Surrogate-model predictions for possibly hypothetical materials (not first-principles results):

ML-HSE06 run on KBiSe₂ (space group R3m) finished: estimated direct gap Eg^dir = 1.9 eV
ML-r2SCAN+U run on Ba₂MnO₄ (space group Pnma) finished: estimated direct gap Eg^dir = 1.1 eV
ML-r2SCAN run on Cs5ZrO4F2 (space group Amm2) finished: estimated direct gap Eg^dir = 0.8 eV
ML-r2SCAN+U run on BaKMn2O5 (space group Pbam) finished: estimated direct gap Eg^dir = 2.0 eV
ML-HSE06 run on Al₆H₆N₄ (space group P2₁/c) finished: estimated direct gap Eg^dir = 4.9 eV
ML-HSE06 run on EuGd2CdO5 (space group Pnma) finished: estimated direct gap Eg^dir = 1.4 eV
ML-r2SCAN run on La₂WN₄ (space group Imma) finished: estimated direct gap Eg^dir = 1.5 eV
ML-HSE06 run on Sn₁₃Te₁₀S₃ (space group R3) finished: estimated direct gap Eg^dir = 0.7 eV
ML-HSE06 run on RbCdGeBr4F3 (space group P21/m) finished: estimated direct gap Eg^dir = 3.7 eV
ML-r2SCAN run on Rb2Ca2Si3O9 (space group Pc) finished: estimated direct gap Eg^dir = 4.9 eV
ML-r2SCAN+U run on Ti₂Ge₃I₃Cl₆F₃ (space group I4̄) finished: estimated direct gap Eg^dir = 1.7 eV
ML-r2SCAN run on Ni₂ZrSnO₆ (space group R3) finished: estimated direct gap Eg^dir = 3.1 eV
ML-r2SCAN+U+rVV10 run on Rb3ScBe3Bi2Cl18 (space group C2/c) finished: estimated direct gap Eg^dir = 4.0 eV
ML-HSE06 run on Cs₂K₂BeAs₂ (space group R3̄m) finished: estimated direct gap Eg^dir = 1.6 eV
ML-HSE06 run on Li₂MoBr₆ (space group R3̄) finished: estimated direct gap Eg^dir = 1.2 eV
ML-r2SCAN+U run on Ni₂YAlO₅ (space group C2) finished: estimated direct gap Eg^dir = 3.0 eV
ML-r2SCAN run on CaLa2TiN4 (space group Cmcm) finished: estimated direct gap Eg^dir = 1.4 eV
ML-r2SCAN run on magnesium nitride (space group R3̄m) finished: estimated direct gap Eg^dir = 1.8 eV
ML-r2SCAN run on strontium pyroantimonate (space group Imma) finished: estimated direct gap Eg^dir = 2.5 eV
ML-r2SCANh run on Ca₂Si₂Bi₂BrClO₈ (space group Cm) finished: estimated direct gap Eg^dir = 4.5 eV
ML-HSEsol run on Zr₆Ta₂Ir₅Ag₃Sn₆Si₂ (space group I4̄3m) finished: estimated direct gap Eg^dir = 1.3 eV
ML-HSE06 run on C₃₀H₃₉N₃O₇ (space group P1) finished: estimated direct gap Eg^dir = 4.0 eV
ML-r2SCAN+rVV10 run on B₁₄H₁₆N₁₄Si (space group C2/m) finished: estimated direct gap Eg^dir = 4.3 eV
ML-HSE06 run on GaTeCl (space group Pnnm) finished: estimated direct gap Eg^dir = 3.2 eV